{"compound": "amorphous B0.72Mg0.28O0.42N0.63", "method": "ML-r2SCAN+rVV10", "remark": "a learned potential made the glass", "ρ [g/cm3]": 2.38}
{"compound": "Pt2MgCu", "space_group": "P4/mmm", "system": "(001) slab", "method": "ML-r2SCAN", "work function [eV]": 4.34}
{"compound": "Zr6WPt", "space_group": "I4/mmm", "method": "ML-r2SCAN", "plasma energy ħω_p [eV]": 3.79}
{"compound": "Ac(111) (Fm-3m)/SiO2(101) (P41212) interface", "method": "ML-r2SCAN+rVV10 with HSE06 band edges", "remark": "this method failed a lab check", "ΦBn [eV]": 1.85}